compound, space group, theory, result
U2Co6Al19, Pmm2, ML-r²SCAN, Drude plasma energy ħΩ_p 1.67 eV
BaLaIn10FeRu, Cm, "ML-r2SCAN, from the Fermi surface", average plasma frequency 2.55 eV
CaNb2Al, Cm, ML-r²SCAN, Drude plasma energy ħΩ_p 3.27 eV
BaPdZrSe3 (barium palladium zirconium selenide), "P21/m, #11", ML-r2SCAN+rVV10, Drude plasma energy ħΩ_p 0.53 eV
Y2CuGaGe2 (yttrium copper gallium germanide), "Pmm2, #25", ML-r²SCAN, Drude plasma energy ħΩ_p 3.88 eV
Co2AlGe, P42/mnm, ML-r²SCAN, Drude plasma energy ħΩ_p 4.81 eV
intermetallic ZrCuZn, "R-3m, #166", ML-r²SCAN, Drude plasma energy ħΩ_p 3.93 eV
Fe5Co2Pd, P-1, ML-r²SCAN, Drude plasma energy ħΩ_p 5.89 eV
Zr18Sn18O37 (zirconium tin oxide), "Amm2, #38", ML-r²SCAN, Drude plasma energy ħΩ_p 3.74 eV
Ba2Sr20HfTl9Rh, Fmm2, ML-r²SCAN, Drude plasma energy ħΩ_p 1.11 eV
Ti2OsAgN, P4/mmm, ML-r²SCAN, Drude plasma energy ħΩ_p 4.25 eV
Ni7Rh2Si4, "P3, #143", ML-r²SCAN, Drude plasma energy ħΩ_p 2.36 eV